Machine-learning estimates, not calculations

alpha-Al2O3 [R-3c], Mg on Al's site next to Sn on Al's site by estimated DFT-HSE06 (remark: shallow levels aren't counted) => (0/-2) transition level below the conduction band 1.85 eV
2H-WS2 [P63/mmc], Ti on W's site next to a vacancy of W by ML-predicted DFT-HSE06 (remark: shallow levels aren't counted) => (0/-1) acceptor level below the conduction band 1.45 eV
sinoite (disilicon dinitride oxide), substitutional F impurity at the O site next to a substitutional Te impurity at the N site by ML-estimated DFT-HSE06 => E_bind for Fermi energy at the conduction band edge (positive means attraction) 0.46 eV
silicon, Co at an interstitial site next to O at an interstitial site by ML-estimated DFT-HSE06 => E_bind for neutral defects (positive means attraction) 0.39 eV
4H-SiC [P63mc], Pd on C's site next to Zn on C's site by ML-DFT-HSE06 (remark: shallow levels aren't counted) => (+2/+1) double donor level below the conduction band 2.65 eV
monoclinic hafnium oxide [#14], substitutional Ag impurity at the Hf site next to a substitutional Cd impurity at the Hf site by estimated DFT-HSE06 => E_bind for (Ag_Hf–Cd_Hf)⁻² from Ag_Hf⁻¹ + Cd_Hf⁻¹ (positive means attraction) 0.7 eV
zinc oxide, substitutional Si impurity at the Zn site next to C at an interstitial site by ML-predicted DFT-HSE06 => E_bind for (Si_Zn–Cᵢ)⁺² from Si_Zn⁺² + Cᵢ⁰ (positive means attraction) 0.3 eV
aluminum arsenide, substitutional Br impurity at the As site next to a substitutional P impurity at the Al site by surrogate DFT-HSE06 => E_bind for Fermi energy at the conduction band edge (positive means attraction) 1.24 eV
monoclinic ZrO2 [P21/c], B on Zr's site next to Zn on Zr's site by surrogate DFT-HSE06 (remark: shallow levels aren't counted) => (+1/0) donor level above the valence band 0.87 eV
aluminum nitride, vacancy-mediated Mo diffusion on the Al sublattice, doubly negative by surrogate DFT-r2SCAN => migration barrier 2.96 eV
hexagonal boron nitride, substitutional Ga impurity at the N site next to a substitutional Ti impurity at the B site by ML-estimated DFT-HSE06 => E_bind for neutral defects (positive means attraction) 2.31 eV
argutite (germanium dioxide), substitutional La impurity at the Ge site next to a substitutional Ti impurity at the Ge site by ML-estimated DFT-HSE06 => E_bind for neutral defects (positive means attraction) 0.27 eV
MgO [Fm-3m], Ge migration by the vacancy mechanism, rock-salt, on Mg's site, paired with a vacancy of Mg, charge 0 by ML-estimated DFT-HSE06 => migration barrier 2.58 eV
2H-MoS2 [P63/mmc], Re on Mo's site next to interstitial K by ML-DFT-HSE06 (remark: shallow levels aren't counted) => (+1/0) donor level above the valence band 1.42 eV
wurtzite GaN [P63mc], Li on Ga's site next to Nb on Ga's site by ML-estimated DFT-HSE06 => E_bind for neutral defects (positive means attraction) 5.29 eV
IGZO [#10], substitutional S impurity at the O site next to vanadium at an interstitial site, ordered alloy structure by estimated DFT-HSE06 => E_bind for neutral defects (positive means attraction) 0.27 eV
indium phosphide, substitutional Na impurity at the In site next to a substitutional Ti impurity at the In site by surrogate DFT-HSE06 => E_bind for Fermi energy at the conduction band edge (positive means attraction) 0.41 eV
beta-Si3N4 [P63/m], Mg on Si's site next to Re on Si's site by estimated DFT-HSE06 (remark: shallow levels aren't counted) => (-1/-2) double acceptor level above the valence band 4.07 eV
zinc selenide, vacancy-mediated W diffusion on the Zn sublattice, doubly positive by ML-predicted DFT-r2SCAN => migration barrier 2.03 eV
iridium, vacancy-mediated S diffusion on the Ir sublattice by ML-DFT-r2SCAN => migration barrier 1.63 eV
β-Ga2O3 [C2/m], Cd on Ga's site next to Li on Ga's site by surrogate DFT-HSE06 (remark: shallow levels aren't counted) => (+1/0) donor level above the valence band 0.94 eV
CuAu-type In₀.₅Ga₀.₅As, substitutional Zr impurity at the In site next to vanadium at an interstitial site, ordered alloy structure by ML-predicted DFT-HSE06 (remark: shallow levels aren't counted) => (+3/+2) triple donor level above the valence band 0.03 eV
alpha-quartz silica, substitutional Mg impurity at the Si site next to N at an interstitial site by ML-predicted DFT-HSE06 => E_bind for Fermi energy at mid-gap (positive means attraction) 2.17 eV
ordered Si₀.₅Ge₀.₅ [#216], Ni interstitial migration, ordered zinc-blende, net charge 0 by ML-DFT-r2SCAN => migration barrier 0.51 eV